Machine-learning estimates, not calculations

ZnO, interstitially diffusing Mn in the +1 charge state, wurtzite / ML-predicted r2SCAN / energy barrier for diffusion (excluding formation): 0.73 eV
ZnSe in F-43m, Sn in interstitial configuration in the +4 charge state, zinc-blende / ML-estimated HSE06 / migration barrier: 1.74 eV
BN, Se_N-V_N pair in the -2 charge state, hexagonal / ML-estimated HSE06 / migration energy: 5.91 eV
ZnS in F-43m, Hf interstitial [+3], zinc-blende / ML-predicted HSE06 / hopping barrier for long-range diffusion: 1.45 eV
4H-SiC, Mn interstitial in charge state +1 / surrogate r2SCAN / hopping barrier for long-range diffusion: 3.34 eV
CoSi2 in Fm-3m, Sc_Co–V_Co pair, fluorite-type / ML-estimated r2SCAN / migration barrier: 2.77 eV
C in Fd-3m, Ti_i [+4], diamond-cubic / ML-predicted r2SCAN / activation energy for migration: 2.39 eV
HfO2 in P21/c, Ru migration by the interstitial mechanism, monoclinic, charge +1 / surrogate r2SCAN / migration enthalpy: 3.11 eV